Estimates, from a fitted model

# room-temperature ML-estimated melting point for Cs2ZnF4
value = '763 K'
# room-temperature ML-estimated atomic volume for Cl10Fe2H2OSr2
value = '21.5 Å³'
# room-temperature ML-estimated atomic volume for NaCaV3O9
value = '14.47 Å³'
# room-temperature ML-estimated band gap E_g for Sr0.59Ba0.41Lu2Se4 [Pnma]
value = '2.11 electron volts'
# room-temperature ML-estimated θ_D for TbSi2Ir
value = '280 K'
# room-temperature ML-estimated band gap E_g for Rb2MoCl5.13O0.87
value = '1.80 electron volts'
# room-temperature ML-estimated ΔH_f for Na6Br3N
value = '-1.17 eV/atom'
# room-temperature ML-estimated melting point for Cs0.95Ag0.05F
value = '869 K'